Task: estimate the ML-HSE06 hybrid DFT result for Li<sub>Cd</sub> in CdCu<sub>2</sub>SiTe<sub>2</sub>S<sub>2</sub> (Fmm2) (remark: further charges may be stable).
Answer: transition level ε(0/−1) measured from the VBM 0.05 eV

Q: What does ML-r²SCAN with HSE06 band edges give for Li<sub>Zn</sub> in ZnSnN<sub>2</sub> (zinc tin nitride) (I-42d) (remark: further charges may be stable)?
A: The transition level ε(0/−1) measured from the VBM is 0.04 eV.